Crystal & Space group & Method & Result \\
\hline
monoclinic BiHg2CdSe4I & Pc & ML-r2SCAN+rVV10 and r2SCAN & maximum polar LO phonon wavenumber 217 cm⁻¹ \\
monoclinic Co3C8O10Ag2 & C2/m & ML-DFT-r2SCAN & ∂E_g/∂p -23 meV/GPa \\